# Predictions of a model fitted to DFT for materials that may not exist

Calculations on the oxygen self-interstitial in Al14O36Se5 (C2, #5) with ML-DD-RSH-CAM (remark: further charges may be stable) yield a transition level above valence band (+1/0) of 3.0 eV.
With ML-r2SCAN with HSE06 band edges, we obtain for an iron-for-magnesium substitution in Mg5BaAs4 (P-3m1, #164) (remark: further charges may be stable) a transition level above valence band (+1/0) of 0.4 eV.
Calculations on Cl on O's site in BaHf(AsO4)2 (C2/m) with ML-HSE06 (remark: further charges may be stable) yield a transition level above valence band (+1/0) of 3.5 eV.
With ML-HSE06, we obtain for a germanium-site vacancy in SnZn2GeP4 (I-4, #82) (remark: further charges may be stable) a transition level above valence band (+1/0) of 0.3 eV.
Calculations on the oxygen self-interstitial in ZnV3TlO8 (C2/c, #15) with ML-HSE06 (remark: further charges may be stable) yield a transition level above valence band (+1/0) of 0.8 eV.
With ML-DD-RSH-CAM, we obtain for interstitial H in Bi14Mo5O36 (C2) (remark: further charges may be stable) a transition level above valence band (+1/0) of 3.2 eV.
With ML-DD-RSH-CAM, we obtain for an oxygen-for-arsenic substitution in MgAs4 (P4_12_12, #92) (remark: further charges may be stable) a transition level above valence band (+1/0) of 0.3 eV.
With ML-DD-RSH-CAM, we obtain for a nitrogen-on-yttrium antisite in MoY3N5 (P6_3mc, #186) (remark: further charges may be stable) a transition level above valence band (+1/0) of 1.3 eV.
With ML-HSE06, we obtain for the oxygen self-interstitial in In2TiO5 (indium titanate) (Pnma, #62) (remark: further charges may be stable) a transition level above valence band (+1/0) of 1.4 eV.
Calculations on an oxygen-site vacancy in NbIrSr2O6 (C2/c, #15) with ML-DD-RSH-CAM (remark: further charges may be stable) yield a transition level above valence band (+1/0) of 1.5 eV.
With ML-DD-RSH-CAM, we obtain for Dy on Cd's site in CdZn4Se4S (Imm2) (remark: further charges may be stable; 4f levels left out) a transition level above valence band (+1/0) of 2.8 eV.
Calculations on a carbon-for-nitrogen substitution in Mg3BaSiN4 (Cm, #8) with ML-HSE06 (remark: further charges may be stable) yield a transition level above valence band (+1/0) of 0.5 eV.
With ML-r2SCAN+rVV10 with HSE06 band edges, we obtain for a tellurium-on-cadmium antisite in Be2CdTe3 (Cc, #9) (remark: further charges may be stable) a transition level above valence band (+1/0) of 0.5 eV.
With ML-HSE06, we obtain for Cr on Sn's site in Cu2ZnSnS4 (I-42m) (remark: further charges may be stable) a transition level above valence band (+1/0) of 0.0 eV.
With ML-HSE06, we obtain for a nitrogen-site vacancy in Zn2NBr (Pna2_1, #33) (remark: further charges may be stable) a transition level above valence band (+1/0) of 2.8 eV.
Calculations on a hydrogen interstitial defect in Nb4SnBa6O18 (R-3m, #166) with ML-HSE06 (remark: further charges may be stable) yield a transition level above valence band (+1/0) of 4.0 eV.
With ML-DD-RSH-CAM, we obtain for O vacancy in MgSO4 (Cmcm) (remark: further charges may be stable) a transition level above valence band (+1/0) of 3.6 eV.
With ML-HSE06, we obtain for a tellurium-for-antimony substitution in BaSbO2F (Cmcm, #63) (remark: further charges may be stable) a transition level above valence band (+1/0) of 2.8 eV.
With ML-HSE06, we obtain for a hydrogen interstitial defect in Pt2BaP3 (P2_1/c, #14) (remark: further charges may be stable) a transition level above valence band (+1/0) of 0.4 eV.
With ML-HSE06, we obtain for Hf on Lu's site in Lu2WO6 (P2/c) (remark: further charges may be stable) a transition level above valence band (+1/0) of 3.9 eV.
With ML-HSE06, we obtain for a selenium-on-mercury antisite in CdHgSe2 (I-42d, #122) (remark: further charges may be stable) a transition level above valence band (+1/0) of 0.3 eV.
Calculations on a nitrogen-for-oxygen substitution in Ag2Na4O9 (P2/c, #13) with ML-HSE06 (remark: further charges may be stable) yield a transition level above valence band (+1/0) of 0.8 eV.
With ML-HSE06, we obtain for a beryllium-for-magnesium substitution in HfMgAg2O4 (C2/m, #12) (remark: further charges may be stable) a transition level above valence band (+1/0) of 0.3 eV.
Calculations on P vacancy in Sr3AlP3 (Pnma) with ML-DD-RSH-CAM (remark: further charges may be stable) yield a transition level above valence band (+1/0) of 1.6 eV.